Machine-learning estimates, not calculations

{"compound": "ZnSe", "system": "tantalum diffusing interstitially, q = +3", "method": "ML-r2SCAN", "migration barrier [eV]": 1.38}
{"compound": "MgO", "system": "V_Mg-mediated Sr_Mg diffusion, q = -2", "method": "ML-r2SCAN", "migration barrier [eV]": 2.54}